Neural-network predictions for materials that may not exist.

B9H16O4 (C2/c) / ML-r2SCAN+rVV10 / effective mass (holes) 11 mₑ